Estimated by a model fitted to DFT

[ML-HSE06] monoclinic HfO2, As_Hf substitutional defect as a nearest neighbour of the O_i defect: binding energy of the pair in charge state -5 = -0.71 eV
[surrogate HSE06] HfZrO4 in Pc, V_O-Na_i complex, an ordered alloy: E_B (neutral) = 1.17 eV